Estimates for ideal, clean interfaces

ML-r²SCAN+rVV10 predicts that Im-3m Cr(110) on P63/mmc ZrNi3(10-10) has a work of separation of 4.4 J/m².

ML-r²SCAN+rVV10 predicts that R-3m RbSmO2(0001) on Fd-3m Ge(111) has a work of separation of 0.5 J/m².

ML-r²SCAN+rVV10 predicts that Fd-3m Ti2C(111) on R-3m GaGeTe(0001) (remark: this method failed a lab check: work of separation) has a work of separation of 2.1 J/m².

ML-r²SCAN+rVV10 gives MAX-phase Ti2GaN(10-10) grown on rhombohedral LiNbO3(11-20) (remark: this method failed a lab check: work of separation) a work of separation of 1.7 J/m².

ML-r²SCAN+rVV10 predicts that I4/mcm Ta2B(211) on P-3m1 SnS2(0001) (remark: this method failed a lab check: work of separation) has a work of separation of 3.2 J/m².

ML-r²SCAN+rVV10 gives WC-type ZrTe(10-10) grown on marcasite-type CuSe2(101) a work of separation of 0.3 J/m².

ML-r²SCAN+rVV10 predicts that orthorhombic CsS(010) grown on cubic Ge(111) has a work of separation of 0.6 J/m².

ML-r²SCAN+rVV10 predicts that cubic SrHg(110) grown on cubic La2Hf2O7(110) (remark: this method failed a lab check: work of separation) has a work of separation of 0.9 J/m².

ML-r²SCAN+rVV10 predicts that tetragonal FePd(001) grown on MAX-phase Ti2AlN(10-10) has a work of separation of 3.7 J/m².

ML-r²SCAN+rVV10 gives orthorhombic CaAg(010) grown on hexagonal PdTe(10-11) a work of separation of 1.8 J/m².

ML-r²SCAN+rVV10 gives cubic Rb2PtCl6(110) grown on cubic GaN(110) a work of separation of 0.4 J/m².

ML-r²SCAN+rVV10 predicts that hcp Tl(10-10) grown on fcc Co(100) has a work of separation of 2.1 J/m².